Regarding CsCoI4, its ML-estimated fundamental gap is 2.22 electron volts.
The ML-estimated bandgap of NaTb(SeO3)2 equals 4.93 electron-volts.
Correction: the ML-estimated E_g of Cu3P7 is 1.52 eV.
# room-temperature ML-estimated bandgap for CaZnSiSe4
value = '3.47 electron-volts'